Approximate values: calculated results with some random noise added.

The approximate r²SCAN+rVV10 with HSE06 band edges number for the valence band offset of Ag₃PS₄ with respect to HfSe₂ of Pmn21 Ag3PS4(010) on P-3m1 HfSe2(0001) is -0.5 eV.
According to approximate r²SCAN (Ansatz, on VASP's structure), the E_seg relative to the bulk for As_Si at the a-Co₀.₅₀Si₀.₅₀/Si contact (plane 4, site 2, 4 Si neighbours, sample 2) equals about -0.66 eV.
Result for W with Os in solid solution (750 K), approximate r²SCAN level, most negative segregation energy: -1.62 eV.
The predicted Ec − ε(+2/+1) for the Si–Si complex (Si(Hf)–Si(Hf)) in monoclinic HfZrO₄ (Pc, an ordered alloy) (remark: the host may rearrange around Si_Hf–Si_Hf(+2)), using approximate HSE, is about 5.09 eV.
Entry for PtSe2 on ZrSe3 (remark: this method failed a lab check: barrier for holes): approximate r²SCAN+rVV10 with HSE06 band edges valence band offset of ZrSe₃ with respect to PtSe₂ = -0.53 eV.
The approximate r²SCAN+rVV10 with HSE06 band edges functional places the conduction band offset of BP with respect to NiF₂ for a BP(110) (F4̄3m)/NiF₂(100) (P4₂/mnm) junction at about -0.4 eV.
